Learned estimates of DFT results for known or invented materials (not first-principles results)

A substitutional cobalt impurity at the sulfur site (CoS) in Be1 Cd1 S2 (I-42d, tetragonal) was studied in an ML model of the study of a defect (r²SCAN+rVV10, against HSE06's band edges, with one trapped carrier's self-interaction removed) (remark: further charges may be stable), where its defect formation energy E_f (EF at midgap, most favorable chemical potentials) equals 2.6 eV.